Machine-learning estimates, not calculations

tetragonal ZrO₂, Ni hopping between interstitial positions, q = +2 by ML-r2SCAN meta-GGA → migration barrier 2.15 eV
HfZrO4 (space group Pc), Li on Zr's site next to N on O's site, an ordered alloy by ML-predicted HSE06 hybrid DFT (remark: shallow levels aren't counted) → (2+/4+) charge transition level above the VBM 1.31 eV
zircon-type HfSiO₄, Y hopping between interstitial positions, q = +3 by estimated r2SCAN meta-GGA → migration barrier 1.12 eV
cubic BAs (space group F4̄3m, No. 216), N dopant on an As site next to vanadium in an interstitial position by ML-estimated HSE06 hybrid DFT → Eb (positive if bound) for neutral defects 1.28 eV
zincite (ZnO), In dopant on a Zn site next to a Ta dopant on a Zn site by ML-HSE06 hybrid DFT → Eb (positive if bound) for (In_Zn–Ta_Zn)³⁺ from In_Zn⁺ + Ta_Zn²⁺ -0.86 eV
wurtzite AlN (space group P63mc), Cl on N's site next to Zr on Al's site by ML-predicted HSE06 hybrid DFT (remark: shallow levels aren't counted) → (0/+) charge transition level above the VBM 5 eV
2H-WS2 (space group P63/mmc), I on S's site next to Mo on W's site by surrogate HSE06 hybrid DFT → Eb (positive if bound) for neutral defects -0.06 eV
orthorhombic Si₂N₂O, S hopping between interstitial positions, q = +2 by estimated r2SCAN meta-GGA → migration barrier 0.99 eV
zircon-type ZrSiO₄, vacancy-mediated C diffusion on the O sublattice, q = -2 by surrogate r2SCAN meta-GGA → migration barrier 3.87 eV
Ga2O3 (space group C2/m), Cr migration by the interstitial mechanism, β-phase, charge 0 by estimated HSE06 hybrid DFT → migration barrier 0.34 eV
wurtzite GaN (space group P6₃mc, No. 186), Sc dopant on a Ga site next to the N self-interstitial by ML-estimated HSE06 hybrid DFT → Eb (positive if bound) for (Sc_Ga–Nᵢ)⁺ from Sc_Ga⁰ + Nᵢ⁺ 0.21 eV
zinc-blende CdTe (space group F-43m), Ca on Cd's site next to Y on Cd's site by surrogate HSE06 hybrid DFT → Eb (positive if bound) for (Ca_Cd–Y_Cd)⁺ from Ca_Cd⁰ + Y_Cd⁺ 0.02 eV